Machine-learning estimates, not calculations

Task: estimate the ML-predicted r²SCAN+rVV10 result for P42/mnm Bi2MgO6(100) on P-421m BaS3(001).
Answer: ideal work of separation (W_sep) 1.6 J/m2

Task: estimate the ML-predicted r²SCAN+rVV10 result for V5Si3(110) on a MgV2O6(10-1) substrate (remark: this method failed a lab check: work of separation).
Answer: ideal work of separation (W_sep) 2.79 J/m2